## amorphous Al49Si40La11 oxynitride with 21% N
ML-r²SCAN results
remark: a learned potential made the glass
estimated gap with tail states: 3.37 eV

## Ru2Pr2O7 (Fd-3m, #227)
ML-r²SCAN results
electron effective mass: 1.31 m_e

## Hf2BN3 (Immm)
ML-r²SCAN results
estimated band gap: 0.00 eV

## ZnCaAs (C2/m, #12)
ML-r²SCAN results
electron effective mass: 0.43 m_e

## CrZnBa2O6 (I4/m, #87), Cr on the Zn site (Cr_{Zn}), Δμ at the growth limit of lowest defect ΔH_f
ML-r2SCAN with HSE06 band edges results
remark: further charges may be stable
formation energy with Fermi level in mid gap: -1.71 eV

## Si–Sc–Al–O–N glass (29.9 at.% Si, 5.5 at.% Sc, 1.5 at.% Al, 48.6 at.% O and 14.5 at.% N)
ML-HSE results
remark: a learned potential made the glass
estimated gap with tail states: 4.50 eV

## LiYF4(112) with a Cu3Au(111) overlayer
ML-r2SCAN+rVV10 results
remark: this method failed a lab check
work of separation: 0.44 J/m²

## Hg6Rb4GeBr18 (P-1, #2)
ML-r²SCAN results
electronic permittivity by r2SCAN: 3.86

## Si–Mg–O glass (20.3 at.% Si, 19.5 at.% Mg and 60.2 at.% O)
an ML model of a learned potential results
density: 2.60 g/cm³

## GaSiTeSe glass (atomic ratio Ga:Si:Te:Se = 16:38:19:27)
ML-HSE results
remark: a learned potential made the glass
estimated gap without tail states: 1.98 eV

## CoBiC3O3 (I4_1/amd, #141), Cl-for-O substitution (Cl_{O})
an ML model of the study of a defect (r2SCAN+rVV10, against HSE06's band edges) results
remark: further charges may be stable
defect's formation energy in mid-gap, under the growth that favours it: 2.29 eV

## Cr8MnAg3S16 (R3m, #160)
ML-r²SCAN results
shear modulus: 24.4 GPa

## Si–Zr–O glass (20.7 at.% Si, 12.7 at.% Zr and 66.7 at.% O)
ML-r2SCAN with HSE06's shift results
remark: a learned potential made the glass; this method failed a lab check
estimated Tauc gap: 5.75 eV

## AlAsSb (Sb content 50%)/AlAsSb (Sb content 62.5%) interface grown on GaAs(110)
ML-HSE06+SOC results
remark: this method failed a lab check
hole barrier from the first layer into the second: -0.19 eV

## Ag5Hg2F12 (C2/m)
ML-HSE results
electronic permittivity: 3.67

## Ir7Rh3 (Im-3m, #229), (111) face
an ML model of the study of adsorption in HSE06+D4 (starting from r2SCAN's structures) results
adsorption energy of OH by HSE06+D4: 0.13 eV